Machine-learning estimates for real and hypothetical materials

Calculations on MnNi8 [I4/mmm, tetragonal] with ML-r2SCAN yield a current spin polarization of 60 %.

Calculations on VMn5Si2 [R-3m] with ML-r2SCAN yield a current spin polarization of 55 %.

Calculations on Co2GaNi3 [P-3m1, trigonal] with ML-r2SCAN yield a current spin polarization of 71 %.

Calculations on BNi4W [P-4m2, tetragonal] with ML-r2SCAN yield a current spin polarization of 7 %.

Calculations on B4Ir6ScSr [Pmmm, orthorhombic] with ML-r2SCAN yield a current spin polarization of 8 %.

Calculations on LaNi2Cu4 [I4/mmm] with ML-r2SCAN yield a current spin polarization of 8 %.

With ML-r2SCAN, we obtain for Ba2Co3RuSb4 [P-4m2, tetragonal] a current spin polarization of 22 %.

Calculations on Zr6Cu3Pd15Rh8 [P4/nmm] with ML-r2SCAN yield a current spin polarization of 2 %.

Calculations on Gd2Ge2RuSc [Pmm2, orthorhombic] with ML-r2SCAN yield a current spin polarization of 12 %.

Calculations on Cr2VW [P4/mmm, tetragonal] with ML-r2SCAN yield a current spin polarization of -35 %.

With ML-r2SCAN, we obtain for Ir3RhY4 [P4/mmm, tetragonal] a current spin polarization of 10 %.

With ML-r2SCAN, we obtain for Cr2Pd3V7 [I4/mmm, tetragonal] a current spin polarization of -1 %.